Properties predicted by machine learning for materials that may not exist (not calculations)

F<sub>24</sub>K<sub>3</sub>Mo<sub>3</sub>Na<sub>3</sub>Ti<sub>2</sub> (space group P2<sub>1</sub>2<sub>1</sub>2<sub>1</sub>)
functional: ML-HSE06
predicted band gap: 2.51 eV

film of CaAl<sub>2</sub> on ZnSe(001)
functional: ML-r²SCAN with HSE06 band edges
remark: this method failed a lab check
electron barrier: 0.38 eV